However they are worded, all statements below give machine-learned estimates of the named method's results, not calculations or measurements. Some random noise has been added.

Turning to an interface holding H at an areal density of 2.6 nm^-2 between CuAu(101) and calcium hexaboride-type YB6(111) (remark: not checked against measurements), the ML-predicted r2SCAN relaxed separation energy per unit area amounts to about 1.2 J/m².
The short answer is that the ML-predicted r2SCAN solute segregation energy (energy with the dopant at its preferred interface site less that with it in the semiconductor) for Be on the Si sublattice at the junction of Pb and Si(110) (remark: an idealized interface) is about -1.2 eV.
Density functional theory with ML-predicted r2SCAN puts the work of separation (relaxed separated slabs minus the joined interface, per unit area, with the impurity on its preferred side) for Sn-ended 211 MAX-type Zr2SnC(0001) covered first with N impurities at 6.6e14 cm⁻² and then with Fe(110) (remark: not checked against measurements) at 1.2 J/m2.
The ML-predicted HSE06 neutral binding energy (referenced to the two isolated neutral defects, positive if pairing is favoured) for a single N interstitial and one Pd atom in an interstitial position side by side in 3C-SiC is 2.26 eV.
The ML-predicted r2SCAN number for the relaxed work of separation (impurity left on the energetically preferred surface) of the Nb(110)/ζ-Fe2N-type Mo2C(111) junction incorporating Cl at a coverage of 1/3 ML (remark: not checked against measurements) is 1.4 J/m2.
For the work of separation of the interface between NiAl(110) and rock salt-type ZrC(001) containing 8.3e14 N atoms per square centimetre (remark: this method has passed no lab check, and failed one on pairs that react), ML-predicted r2SCAN+rVV10 yields 2.1 J/m2.
Entry for the S_Ge substitutional defect and an extra N atom between lattice sites in adjacent positions in the germanium lattice: ML-predicted HSE06 complex binding energy (sum of the two neutral formation energies minus that of the neutral pair) = 1.8 eV.
What does ML-predicted r2SCAN give for the segregation energy (final minus initial energy as the dopant leaves the semiconductor interior for the best interface site) of Ca5Ge3 on SiGe(110) with an interstitial Zn atom at the interface (remark: an idealized interface)? -2.4 eV.
Evaluating the pair binding energy for a defect pair in silicon with the Co-on-Si substitution next to a single Hf interstitial (remark: all defects neutral) with ML-predicted HSE06 gives 1.94 eV.
Turning to an interface between NiGe and Si(110) containing N on a host lattice site (remark: an idealized interface), the ML-predicted r2SCAN segregation energy per dopant atom amounts to about -1.9 eV.
The segregation energy obtained with ML-predicted r2SCAN for the Ta interstitial where amorphous Zr0.8Sc0.2O1.9 meets Ge(001) (remark: an idealized interface; a learned potential made the glass) is -5.5 eV.
At the ML-predicted HSE06 level, the neutral-pair binding energy for an extra Zr atom between lattice sites adjacent to the Ga-on-Si substitution in SiGe (F-43m) is 1.8 eV.
For the relaxed work of separation of an interface holding 1.0e15 atoms/cm² of S between Cu(001) and α-MoB-type MoB(112) (remark: not checked against measurements), ML-predicted r2SCAN yields 0.8 J/m².
We consider one S atom in place of a host O atom in the first coordination shell of substitutional Zr on the Al site in α-Al2O3, for which the ML-predicted HSE06 pair binding energy (energy of the isolated neutral defects minus that of the neutral pair) is 0.0 eV.
